Estimates, from a fitted model

For each compound: ML-estimated thermal conductivity κ [W m⁻¹ K⁻¹]; ML-estimated melting point [K]; ML-estimated formation enthalpy [eV per atom]
BeAg2GeTe4 is 1.1 956 -0.17
Sb$_{3}$N$_{5}$ is 11 947 0.45
SrSnO$_{2}$ is 2.5 1400 -2.29
BaCs$_{2}$SnS$_{4}$ is 0.73 1284 -1.48
RhScO$_{3}$ is 7.8 1946 -2.42
Hg$_{0.92}$Be$_{0.08}$O is 1.6 890 -0.64
BaBi$_{12}$Rh$_{4}$ is 3.4 938 -0.25
BeSnP$_{2}$ is 19 1393 -0.28
Cs2GdLuF8 is 1.7 1244 -3.95
Pd$_{3}$SnSb$_{7}$ is 10 901 -0.33
LuCPS$_{4}$H$_{5}$F (space group P2$_{1}$2$_{1}$2$_{1}$, no. 19) is 1.1 666 -0.79
ErMoSe$_{4}$Br is 1.2 1181 -1.05
MnAs$_{2}$ is 4.8 1105 -0.27
CuIr$_{1.67}$Cr$_{0.33}$S$_{4}$ is 3.3 1437 -0.50
SrFPbAsS$_{3}$ is 0.70 982 -1.38
Zr$_{3}$Co$_{3}$Sb$_{4}$ is 6.1 1736 -0.70
Li$_{3}$ZnSiSbP$_{2}$ is 2.9 1251 -0.52
Mg$_{2}$C (dimagnesium carbide) is 20 1838 -0.06
Dy$_{2}$TiO$_{5}$ is 3.8 2352 -3.72
TbZr$_{3}$Te$_{3}$Se$_{9}$ is 2.9 1305 -1.21
AgNdS$_{2}$ (space group Fm$\bar{3}$m, no. 225) is 1.1 1532 -1.54
KCd4Sb3 (space group P63/mmc) is 0.9 795 -0.22
CrSiTe$_{2.8}$Se$_{0.2}$ is 1.0 1083 -0.33
Ti1.007Te0.04S1.96 is 4.2 1429 -1.42